These calculated values have been blurred a little, so none is exact.

For the binding energy of the solute-vacancy pair (positive when bound) for the palladium–vacancy pair moving on the silver sublattice in silver (Ag), the approximate r2SCAN value is about -0.02 eV.
We report the approximate r2SCAN binding energy of the solute-vacancy pair (positive when bound) for the aluminum–vacancy pair moving on the molybdenum sublattice in molybdenum (Mo) as about 0.2 eV.
Question: For the rhenium–vacancy pair moving on the platinum sublattice in platinum (Pt), what is the binding energy of the solute-vacancy pair (positive when bound) in approximate r2SCAN? Answer: 0.10 eV.
The table lists the approximate r2SCAN binding energy of the solute-vacancy pair (positive when bound) for Ga migration by the vacancy mechanism in Ni (Fm-3m, fcc, on Ni's site, paired with a vacancy of Ni) as 0.2 eV.
The table lists the approximate r2SCAN binding energy of the solute-vacancy pair (positive when bound) for the palladium–vacancy pair moving on the rhodium sublattice in rhodium (Rh) as about 0.14 eV.
In approximate r2SCAN, the binding energy of the solute-vacancy pair (positive when bound) associated with the nickel–vacancy pair moving on the silver sublattice in silver (Ag) is about 0.00 eV.
Next is Ga migration by the vacancy mechanism in Ru (P63/mmc, hcp, on Ru's site, paired with a vacancy of Ru), where approximate r2SCAN puts the binding energy of the solute-vacancy pair (positive when bound) at about 0.4 eV.
Density functional theory with approximate r2SCAN puts the binding energy of the solute-vacancy pair (positive when bound) for the tin–vacancy pair moving on the tantalum sublattice in tantalum (Ta) (Im$\bar{3}$m, bcc) at 0.33 eV.
The approximate r2SCAN value of the binding energy of the solute-vacancy pair (positive when bound) for Mo migration by the vacancy mechanism in Rh (Fm-3m, fcc, on Rh's site, paired with a vacancy of Rh) is about -0.1 eV.
Note on Ti migration by the vacancy mechanism in Ni (Fm-3m, fcc, on Ni's site, paired with a vacancy of Ni): binding energy of the solute-vacancy pair (positive when bound) with approximate r2SCAN is 0.10 eV.
For the binding energy of the solute-vacancy pair (positive when bound) for the palladium–vacancy pair moving on the titanium sublattice in titanium (Ti) (P6$_{3}$/mmc, hcp), the approximate r2SCAN value is 0.1 eV.
For the binding energy of the solute-vacancy pair (positive when bound) of the copper–vacancy pair moving on the platinum sublattice in platinum (Pt), approximate r2SCAN yields 0.0 eV.
The short answer is that the approximate r2SCAN binding energy of the solute-vacancy pair (positive when bound) for the aluminum–vacancy pair moving on the ruthenium sublattice in ruthenium (Ru) is 0.22 eV.
Note on the aluminum–vacancy pair moving on the ruthenium sublattice in ruthenium (Ru): binding energy of the solute-vacancy pair (positive when bound) with approximate r2SCAN is about 0.2 eV.
Checked the approximate r2SCAN binding energy of the solute-vacancy pair (positive when bound) for the cobalt–vacancy pair moving on the tantalum sublattice in tantalum (Ta) (Im$\bar{3}$m, bcc) and got 0.3 eV.
